Estimates, from a fitted model

Columns: ML-estimated band-gap energy [electron volts]; ML-estimated Debye θ [K]; ML-estimated modulus of elasticity [gigapascals]; ML-estimated volume per atom V₀ [Å³ per atom]
K$_{0.25}$Cs$_{0.75}$H | 4.24 160 18.2 29.6
Sr$_2$YAlSe$_5$ | 2.74 243 62 26.8
V$_3$LiSn$_2$S$_6$ | 0.45 318 90 18.02
YbCd3As3 | 0.58 210 71 24.0
CsNd$_{0.8}$Gd$_{0.2}$Mo$_2$O$_8$ | 3.82 268 59 16.72
LiInGe$_3$Se$_8$ | 2.21 198 37.2 26.1
CdGaAs$_{0.1}$Sb$_{0.9}$Se | 0.98 220 62 27.8
Al$_2$S$_3$Se$_2$Zn$_2$ | 3.16 283 67 21.0
FeEu2CI3N2 | 1.95 164 36.8 26.4
Nd$_{0.8}$Pr$_{0.2}$OBr | 4.56 256 81 20.5
AsBS$_3$Sr$_3$ [P6$_3$/mmc] | 2.20 280 63 25.5
Cd2HBr5 | 4.06 135 21.3 26.9
CuC0.952S0.98N0.952Br0.02 | 3.84 259 41.4 17.04
Si0.8Ge0.2Ru | 0.26 461 259 13.09
Gd$_{1.4}$Sm$_{0.6}$Sn$_2$O$_7$ [Fd$\bar{3}$m] | 4.77 486 229 13.01
PrBe$_3$As$_3$ | 0.33 392 132 17.26